These calculated values have been blurred a little, so none is exact

Compound  Space group  System  Theory  Remark  Result
ordered Hf0.5Zr0.5O2  Pc  Al-for-Zr substitution paired with a Sc-for-Hf substitution, an ordered alloy  approximate HSE06  Al_Zr–Sc_Hf(+2) can rearrange into a lower defect; the host may rearrange around Al_Zr–Sc_Hf(+2); the host may rearrange around Al_Zr–Sc_Hf(0); Al_Zr–Sc_Hf can rearrange into a lower defect  charge-state transition level (2+/0) referenced to the VBM 0.04 eV
α-alumina  -  Y-for-Al substitution paired with a Zn-for-Al substitution  approximate HSE06  -  charge-state transition level (0/−) referenced to the VBM 0.71 eV
molybdenite (molybdenum disulfide)  P63/mmc  C-for-S substitution paired with a N-for-S substitution  approximate HSE06  C_S–N_S(-3) has its parts in two layers; at or just beyond a band edge in HSE06  charge-state transition level (−/3−) referenced to the VBM 1.51 eV
aluminum nitride  -  Hf-for-Al substitution paired with a Ti-for-Al substitution  approximate HSE06  -  charge-state transition level (0/−) referenced to the VBM 5.02 eV
HfO2  Pca21  La on Hf's site  approximate HSE06  the host may rearrange around La_Hf(+1)  charge-state transition level (+/0) referenced to the VBM 0.75 eV
gallium arsenide  -  Cu-for-Ga substitution paired with a Li interstitial  approximate HSE06  -  charge-state transition level (0/−) referenced to the VBM 0.59 eV